# Predictions of a model fitted to DFT for real and hypothetical materials (not simulated directly)

## In0.875Al0.125P/In0.8125Al0.1875As on GaSb(001)
ML-HSE06 + SOC results
remark: this method failed a lab check
conduction band offset (In$_{0.8125}$Al$_{0.1875}$As relative to In$_{0.875}$Al$_{0.125}$P): -0.36 eV

## In0.625Ga0.375As/In0.875Ga0.125As0.75P0.25 on In0.375Ga0.625As(001)
ML-HSE06 + SOC results
remark: this method failed a lab check
conduction band offset (In$_{0.875}$Ga$_{0.125}$As$_{0.75}$P$_{0.25}$ relative to In$_{0.625}$Ga$_{0.375}$As): 0.03 eV

## In0.125Ga0.875Sb/AlSb on In0.125Al0.875Sb(001)
ML-HSE06 + SOC results
remark: this method failed a lab check
conduction band offset (AlSb relative to In$_{0.125}$Ga$_{0.875}$Sb): 0.68 eV

## InAs0.875Sb0.125/Hg0.3125Mg0.6875Se0.25Te0.75 on MgSe0.1875Te0.8125(110)
ML-HSE06 + SOC results
remark: this method failed a lab check
conduction band offset (Hg$_{0.3125}$Mg$_{0.6875}$Se$_{0.25}$Te$_{0.75}$ relative to InAs$_{0.875}$Sb$_{0.125}$): 1.15 eV

## InP/ZnSe0.3125Te0.6875 on Zn0.5Cd0.5Se(001)
ML-HSE06 + SOC results
remark: this method failed a lab check
conduction band offset (ZnSe$_{0.3125}$Te$_{0.6875}$ relative to InP): 0.75 eV

## ZnS$_{0.3125}$Se$_{0.5}$Te$_{0.1875}$/GaP heterostructure, pseudomorphic on GaAs(001)
ML-HSE06 + SOC results
remark: this method failed a lab check
conduction band offset (GaP relative to ZnS$_{0.3125}$Se$_{0.5}$Te$_{0.1875}$): -0.09 eV

## Ge/In$_{0.0625}$Al$_{0.1875}$Ga$_{0.75}$As$_{0.375}$P$_{0.0625}$Sb$_{0.5625}$ heterostructure, pseudomorphic on Si$_{0.5}$Ge$_{0.5}$(110)
ML-HSE06 + SOC results
remark: this method failed a lab check
conduction band offset (In$_{0.0625}$Al$_{0.1875}$Ga$_{0.75}$As$_{0.375}$P$_{0.0625}$Sb$_{0.5625}$ relative to Ge): -0.05 eV

## Zn$_{0.3125}$Cd$_{0.6875}$S$_{0.4375}$Te$_{0.5625}$/Zn$_{0.0625}$Cd$_{0.9375}$Se heterostructure, pseudomorphic on ZnTe(110)
ML-HSE06 + SOC results
remark: this method failed a lab check
conduction band offset (Zn$_{0.0625}$Cd$_{0.9375}$Se relative to Zn$_{0.3125}$Cd$_{0.6875}$S$_{0.4375}$Te$_{0.5625}$): -0.41 eV

## In$_{0.1875}$Al$_{0.8125}$As$_{0.9375}$P$_{0.0625}$/AlAs$_{0.8125}$P$_{0.1875}$ heterostructure, pseudomorphic on GaAs(110)
ML-HSE06 + SOC results
remark: this method failed a lab check
conduction band offset (AlAs$_{0.8125}$P$_{0.1875}$ relative to In$_{0.1875}$Al$_{0.8125}$As$_{0.9375}$P$_{0.0625}$): -0.06 eV

## InAs/Hg0.5Zn0.3125Cd0.0625Mg0.125S on InP(001)
ML-HSE06 + SOC results
remark: this method failed a lab check
conduction band offset (Hg$_{0.5}$Zn$_{0.3125}$Cd$_{0.0625}$Mg$_{0.125}$S relative to InAs): 0.06 eV

## In$_{0.25}$Ga$_{0.75}$As/InP heterostructure, pseudomorphic on In$_{0.5625}$Ga$_{0.4375}$As(001)
ML-HSE06 + SOC results
remark: this method failed a lab check
conduction band offset (InP relative to In$_{0.25}$Ga$_{0.75}$As): 0.26 eV

## Si$_{0.375}$Ge$_{0.625}$/Si$_{0.4375}$Ge$_{0.5625}$ heterostructure, pseudomorphic on Ge(110)
ML-HSE06 + SOC results
remark: this method failed a lab check
conduction band offset (Si$_{0.4375}$Ge$_{0.5625}$ relative to Si$_{0.375}$Ge$_{0.625}$): -0.04 eV